Estimates, from a fitted model

# ML-estimated average atomic volume [Å³ per atom]; ML-estimated Debye temperature [K]; ML-estimated formation enthalpy [eV/at.]
Mg15Te12Cl10O34 = 16.0, 324, -2.0
FeTiPb = 17.7, 254, -0.10
Ba6GaN5 = 24, 211, -0.72
ZrPd2 = 16.8, 239, -0.77
K2Sc2PO10Cl = 14.5, 431, -2.5
SmInNi = 21, 238, -0.52
TiSiMg = 16.9, 536, -0.46
Pr2Ag2Sb3 = 26, 245, -0.8